Estimates for ideal, clean interfaces

At the ML-estimated r2SCAN+rVV10 level, Pm-3m YbPd(110) on F-43m GaSb(100) (remark: this method failed a lab check: work of separation) shows a work of separation W_sep of 1.8 J/m2.